Surrogate-model predictions

Calculations on Se on O's site next to interstitial O in monoclinic HfO2 (space group P21/c) with ML-estimated HSE06 hybrid DFT (remark: shallow levels aren't counted) yield a transition level above valence band (+2/0) of 2.4 eV. Calculations on a pair made of a potassium interstitial and a carbon antisite on the silicon site (Kᵢ–C_Si) in 4H-silicon carbide with ML-predicted HSE06 hybrid DFT (remark: shallow levels aren't counted) yield a transition level above valence band (+1/-1) of 2.94 eV. With estimated HSE06 hybrid DFT, we obtain for a pair made of hafnium replacing silicon and boron replacing silicon (Hf_Si–B_Si) in α-quartz silica (remark: shallow levels aren't counted) a transition level above valence band (+1/0) of 0.33 eV. Calculations on a pair made of tantalum replacing gallium and germanium replacing gallium (Ta_Ga–Ge_Ga) in hexagonal gallium nitride with ML-HSE06 hybrid DFT (remark: shallow levels aren't counted) yield a transition level above valence band (+3/+2) of 2.04 eV.